Surrogate-model predictions

crystal & method & remark & result \\
\hline
Mo$_{3}$Ge (100)/palladium (100) & surrogate r²SCAN+rVV10 & - & interface separation energy 4.7 J m-2 \\
Pd$_{3}$Te$_{2}$ (010)/Gd$_{2}$BiO$_{2}$ (001) & surrogate r²SCAN+rVV10 & - & interface separation energy 2.67 J m-2 \\
Ti$_{3}$O (10-10)/nickel (100) & surrogate r²SCAN+rVV10 & - & interface separation energy 4.77 J m-2 \\
Fm-3m Al(100) on Pnma FeB(210) & surrogate r²SCAN+rVV10 & - & interface separation energy 2.99 J m-2 \\
aluminum (100)/rubidium chloride (100) & surrogate r²SCAN+rVV10 & this method failed a lab check: work of separation & interface separation energy 0.23 J m-2 \\
Ni(111) on HfSiO4(101) (zircon structure) & surrogate r²SCAN+rVV10 & this method failed a lab check: a work of adhesion's change between two substrates & work of interfacial separation per unit area 1.46 J m-2 \\
Fd-3m LiGa(110) on Cc Cu2SiSe3(010) & surrogate r²SCAN+rVV10 & this method failed a lab check: work of separation & interface separation energy 1.22 J m-2 \\
Pd$_{3}$Te$_{2}$ (110)/bismuth disulfide (10-1) & surrogate r²SCAN+rVV10 & this method failed a lab check: work of separation & interface separation energy 1.11 J m-2 \\
ruthenium diboride (001)/rhenium (10-11) & surrogate r²SCAN+rVV10 & - & interface separation energy 4.67 J m-2 \\
Fm-3m TiC(100) on Im-3m Mo(110) & surrogate r²SCAN+rVV10 & - & interface separation energy 4.27 J m-2 \\
HoMg (100)/Nb$_{3}$Si (100) & surrogate r²SCAN+rVV10 & - & interface separation energy 3.3 J m-2 \\
potassium (111)/palladium (111) & surrogate r²SCAN+rVV10 & - & interface separation energy 1.65 J m-2 \\
tantalum diboride (10-11)/tetragonal germanium dioxide (100) & surrogate r²SCAN+rVV10 & this method failed a lab check: work of separation & interface separation energy 1.03 J m-2 \\
AuSn (10-11)/Ta$_{3}$Al$_{2}$C (100) & surrogate r²SCAN+rVV10 & - & interface separation energy 2.77 J m-2 \\
TiIr$_{3}$ (110)/TbMg (100) & surrogate r²SCAN+rVV10 & - & interface separation energy 4.44 J m-2 \\
yttrium phosphide (100)/Sr$_{3}$P$_{4}$ (100) & surrogate r²SCAN+rVV10 & this method failed a lab check: work of separation & interface separation energy 1.16 J m-2 \\